Machine-learning estimates, not calculations

Task: estimate the ML-predicted HSE06 result for interstitial Li paired with Sb substituting for Zn at nearest-neighbour distance in wurtzite ZnO (P63mc) (remark: shallow levels aren't counted).
Answer: +3/+2 thermodynamic level (from VBM) 1.15 eV

Task: estimate the surrogate HSE06 result for the Si_Al-Te_N pair in wurtzite AlN (remark: shallow levels aren't counted).
Answer: ε(+2/+1) referenced to the valence band edge 4.25 eV

Task: estimate the ML-HSE06 result for the V_Ti defect in the first coordination shell of C at a site normally held by Ti in rutile (TiO2) (remark: shallow levels aren't counted).
Answer: ε(+2/+1) referenced to the valence band edge 0.5 eV

Q: What does ML-predicted HSE06 give for the first-neighbour pair formed by Ge substituting for Be and a single Be interstitial in wurtzite BeO (remark: shallow levels aren't counted)?
A: The ε(+2/0) referenced to the valence band edge is 5.76 eV.

Q: What does ML-HSE06 give for the Mn_Ga-Mo_Ga complex in β-Ga2O3 (remark: shallow levels aren't counted)?
A: The +1/0 level relative to the VBM is 2.51 eV.

Task: estimate the ML-HSE06 result for a single Sn atom replacing Si immediately neighbouring a single Mg atom replacing Si in silicon (remark: shallow levels aren't counted).
Answer: ε(0/-1) referenced to the valence band edge 0.69 eV

Q: What does surrogate HSE06 give for a single Mg atom replacing Zr and substitutional K on the Zr site side by side in monoclinic ZrO2 (remark: shallow levels aren't counted)?
A: The transition level for -1/-3 relative to the VBM is 1.68 eV.

Task: estimate the estimated HSE06 result for a complex of Ba substituting for Ge and Cl replacing an O atom in rutile GeO2 (remark: shallow levels aren't counted).
Answer: E(+1/0) − E_VBM 1.18 eV

Task: estimate the estimated HSE06 result for a nearest-neighbor pair of a chromium atom at an interstitial site and substitutional silicon on the oxygen sublattice in α-Al2O3 (R-3c) (remark: shallow levels aren't counted).
Answer: transition level above valence band (-1/-2) 6.61 eV

Q: What does estimated HSE06 give for the first-neighbour pair formed by substitutional Nb on the Si site and a single B atom replacing Si in α-quartz SiO2 (remark: shallow levels aren't counted)?
A: The ε(-1/-2) above the valence band maximum is 7.07 eV.

Task: estimate the ML-estimated HSE06 result for a complex of Cu on the Ge site and a Ga atom occupying a Ge site in diamond-cubic Ge (remark: shallow levels aren't counted).
Answer: ε(0/-1) − E_V 0.04 eV

Q: What does surrogate HSE06 give for the Be_Zn-C_Se pair in cubic ZnSe (remark: shallow levels aren't counted)?
A: The +2/0 level, VBM-referenced is 0.19 eV.

Q: What does surrogate HSE06 give for substitutional F on the O site and N occupying one O site side by side in Cu2O (Pn-3m) (remark: shallow levels aren't counted)?
A: The transition level above valence band (0/-2) is 1.42 eV.

Task: estimate the ML-HSE06 result for substitutional Sn on the Ga site directly beside Cu at a site normally held by Ga in wurtzite GaN (remark: shallow levels aren't counted).
Answer: location of ε(0/-1) above the valence band edge 1.34 eV

Q: What does ML-estimated HSE06 give for the Cl_O-La_Mg pair in rock-salt MgO (remark: shallow levels aren't counted)?
A: The transition level above valence band (+2/+1) is 6.29 eV.

Task: estimate the ML-predicted HSE06 result for carbon in place of one oxygen atom next to sodium in place of one silicon atom in sinoite (Si2N2O) (remark: shallow levels aren't counted).
Answer: transition level above valence band (+3/+2) 0.38 eV